Estimates from a network trained on simulations for materials that may not exist

Task: estimate the ML-r2SCAN result for a neutral O vacancy (V_{O}) in Pb2Ta2O7 in No. 227 (under oxygen-rich conditions).
Answer: defect formation energy 3.68 eV

Task: estimate the ML-r2SCAN result for a neutral Ta vacancy in Ta2Ti2C3 in C2/m (Ta-rich).
Answer: defect formation energy 5.35 eV

Q: What does ML-r2SCAN give for a neutral W vacancy (V_{W}) in W2Pd3 in No. 63 (under tungsten-rich conditions)?
A: The defect formation energy is 1.54 eV.

Task: estimate the ML-r2SCAN+U result for a neutral Re vacancy in W5Re2O22 in C2 (Re-rich).
Answer: defect formation energy 9.79 eV

Q: What does ML-r2SCAN give for a neutral N vacancy (V_{N}) in Sc4Zr8N15 in No. 12 (under nitrogen-rich conditions)?
A: The defect formation energy is -0.49 eV.

Q: What does ML-r2SCAN give for a neutral Au vacancy (V_{Au}) in BaAuSb in No. 194 (under gold-rich conditions)?
A: The defect formation energy is 0.71 eV.

Q: What does ML-r2SCAN give for a neutral Pd vacancy (V_{Pd}) in HfPdAu4 in No. 12 (under palladium-rich conditions)?
A: The defect formation energy is 1.35 eV.

Task: estimate the ML-r2SCAN result for a neutral B vacancy (V_{B}) in ScZr6B in No. 2 (under boron-rich conditions).
Answer: defect formation energy 1.79 eV

Task: estimate the ML-LDA result for a neutral O vacancy in K5Ba3Bi4Pt4O24 in P-43m (O-rich).
Answer: defect formation energy 0.24 eV

Task: estimate the ML-r2SCAN result for a neutral Pt vacancy (V_{Pt}) in Hf3Pt2Ga9 in No. 71 (under platinum-rich conditions).
Answer: defect formation energy 1.62 eV

Q: What does ML-r2SCAN give for a neutral Ba vacancy (V_{Ba}) in Ba3Ti2O7 in No. 139 (under barium-rich conditions)?
A: The defect formation energy is 8.76 eV.

Task: estimate the ML-r2SCAN result for a neutral N vacancy (V_{N}) in Mn3NbN4 in No. 221 (under nitrogen-rich conditions).
Answer: defect formation energy 0.59 eV